Surrogate-model predictions

argon(110) (Fm$\bar{3}$m) on top of Ca$_{3}$Ti$_{2}$O$_{7}$(110) (Cmc2$_{1}$) by ML-estimated r2SCAN+rVV10 -> interfacial work of separation 0.15 J m⁻²
chromium tetraboride (101) (Pnnm) on top of LuPd(100) (Pm$\bar{3}$m) by ML-estimated r2SCAN+rVV10 -> interfacial work of separation 3.6 J m⁻²
niobium ditelluride (10$\bar{1}$) (C2/m) on top of carbon(110) (Fd$\bar{3}$m) by ML-estimated r2SCAN+rVV10 (remark: this method failed a lab check: work of separation) -> interfacial work of separation 1.68 J m⁻²
LaMg$_{2}$(111) (Fd$\bar{3}$m) on top of aluminum antimonide (110) (F$\bar{4}$3m) by ML-estimated r2SCAN+rVV10 (remark: this method failed a lab check: work of separation) -> interfacial work of separation 1.76 J m⁻²
Pnma TiB(101) on P63/mmc Cd(0001) by ML-estimated r2SCAN+rVV10 -> interfacial work of separation 2.64 J m⁻²
chromium(110) in contact with tugarinovite-structured tungsten dioxide (111) by ML-estimated r2SCAN+rVV10 (remark: this method has passed no lab check, and failed one on pairs that react) -> interfacial work of separation 2.92 J m⁻²
TiGa$_{3}$(112) (I4/mmm) on top of HfMo$_{2}$(100) (Fd$\bar{3}$m) by ML-estimated r2SCAN+rVV10 -> interfacial work of separation 4.37 J m⁻²
vanadium aluminum carbide (0001) (P6$_{3}$/mmc) on top of SrGeTeO$_{6}$(0001) (P312) by ML-estimated r2SCAN+rVV10 (remark: this method failed a lab check: work of separation) -> interfacial work of separation 0.54 J m⁻²